- triclinic Rh$_{3}$Cu$_{4}$Si$_{4}$ in P$\bar{1}$: ML-HSE06 estimated energy band gap 0.00 eV